Approximate values from a learned model for real and hypothetical materials (not simulated directly).

With ML-r2SCAN+U+rVV10, we obtain for the rubidium silver chromium bromide RbAgCrBr6 (space group C2) an electron band mass of 8.0 m_0.

Calculations on a neutral barium monovacancy (V_Ba) in Ba6Mg13In3Pd3Rh3 (space group P31m) (μ_Ba at the Ba-rich limit) with ML-DFT (r2SCAN) yield an E_f of 1.91 eV.